Surrogate-model predictions

- V₃Sn(100) deposited on V₃Ge(100): surrogate r²SCAN+rVV10 W_sep 4.82 J m-2
- Im-3m Mo(111) on R-3m CdCl2(0001): surrogate r²SCAN+rVV10 (remark: this method failed a lab check: work of separation) W_sep 0.61 J m-2
- yttrium scandate (001) deposited on lanthanum rhodate (001): surrogate r²SCAN+rVV10 W_sep 3.58 J m-2
- scandium monosilicide (001) deposited on zinc cyanamide (110): surrogate r²SCAN+rVV10 (remark: this method failed a lab check: work of separation) W_sep 1.11 J m-2
- Ta₅B₆(010) deposited on platinum(II) sulfide (110): surrogate r²SCAN+rVV10 (remark: this method failed a lab check: work of separation) W_sep 2.67 J m-2
- P63/mmc Mo2GaC(10-12) on P63/mmc Zr(10-10): surrogate r²SCAN+rVV10 W_sep 4.46 J m-2
- I41md NbAs(001) on Pnma Ir2Si(001): surrogate r²SCAN+rVV10 W_sep 4.12 J m-2
- dizirconium silicide (101) deposited on cobalt distannide (101): surrogate r²SCAN+rVV10 W_sep 3.1 J m-2
- titanium nitride (100) deposited on yttrium hexaboride (110): surrogate r²SCAN+rVV10 W_sep 2.29 J m-2
- palladium silicide (101̄0) deposited on platinum(111): surrogate r²SCAN+rVV10 W_sep 3.9 J m-2
- Cu(001) on BaO-ended BaTiO3(001) (cubic perovskite structure): surrogate r²SCAN+rVV10 (remark: this method failed a lab check: a work of adhesion's change between two substrates) W_sep 0.68 J m-2
- zirconium trialuminide (001) deposited on tetragonal lead titanate (100): surrogate r²SCAN+rVV10 (remark: this method failed a lab check: work of separation) W_sep 2.23 J m-2
- P-4m2 AlInAs2(001) [zincblende (100)] on F-43m AlAs(100): surrogate r²SCAN+rVV10 W_sep 1.39 J m-2
- CoO-ended PtCoO₂(011̄1) (delafossite type) covered by platinum(001): surrogate r²SCAN+rVV10 (remark: this method has passed no lab check, and failed one on pairs that react) W_sep 2.87 J m-2
- tantalum(110) deposited on lutetium orthovanadate (110): surrogate r²SCAN+rVV10 (remark: this method failed a lab check: work of separation) W_sep 2.12 J m-2
- BaAg₅(101̄0) deposited on Y₂BiO₂(103): surrogate r²SCAN+rVV10 W_sep 1 J m-2